Surrogate-model predictions

SrSb₂O₆(101̄1) covered by Ge(111)
functional: surrogate r2SCAN+rVV10
work of separation W_sep: 1.46 J/m^2

P63/mmc V2AlC(0001) on P4/nmm CaHBr(001)
functional: surrogate r2SCAN+rVV10
remark: this method failed a lab check: work of separation
work of separation W_sep: 0.43 J/m^2

Cmcm YGe3(010) on Cmcm CrB(010)
functional: surrogate r2SCAN+rVV10
work of separation W_sep: 4.11 J/m^2

P4/mmm FePt(001) on P63/mmc ScTe(10-10)
functional: surrogate r2SCAN+rVV10
work of separation W_sep: 1.57 J/m^2

F-43m BAs(110) on P4mm BaTiO3(110)
functional: surrogate r2SCAN+rVV10
work of separation W_sep: 1.55 J/m^2

Cu(111) on ReO3(110) (rhenium trioxide structure)
functional: surrogate r2SCAN+rVV10
remark: this method has passed no lab check, and failed one on pairs that react
work of separation W_sep: 0.88 J/m^2

Ca₂Nb₂O₇(110) covered by ZrW₂(110)
functional: surrogate r2SCAN+rVV10
remark: this method failed a lab check: work of separation
work of separation W_sep: 1.99 J/m^2

hexagonal Co(101̄0) covered by Ru₅Si₃(110)
functional: surrogate r2SCAN+rVV10
work of separation W_sep: 4.46 J/m^2

ScB₁₂(100) covered by Ni₂In₃(0001)
functional: surrogate r2SCAN+rVV10
work of separation W_sep: 2.35 J/m^2

CuGaS₂(101) covered by CdP₂(110)
functional: surrogate r2SCAN+rVV10
work of separation W_sep: 1.06 J/m^2

P6/mmm ZrB2(0001) on P63/mmc CuAlO2(10-10)
functional: surrogate r2SCAN+rVV10
remark: this method failed a lab check: work of separation
work of separation W_sep: 2.54 J/m^2

P6/mmm VB2(10-12) on P42/mnm FeGa3(101)
functional: surrogate r2SCAN+rVV10
remark: this method failed a lab check: work of separation
work of separation W_sep: 4.28 J/m^2

TiO₂(110) (P4₂/mnm) covered by TlErS₂(0001)
functional: surrogate r2SCAN+rVV10
work of separation W_sep: 0.25 J/m^2

RbSmO₂(0001) covered by Zn(101̄0)
functional: surrogate r2SCAN+rVV10
remark: this method failed a lab check: work of separation
work of separation W_sep: 0.39 J/m^2

ZnWO₄(010) covered by Na(110)
functional: surrogate r2SCAN+rVV10
remark: this method failed a lab check: a work of adhesion's change between two substrates
work of separation W_sep: 0.95 J/m^2

Pm-3n Mo3Si(100) on Fm-3m Ag(110)
functional: surrogate r2SCAN+rVV10
work of separation W_sep: 2.57 J/m^2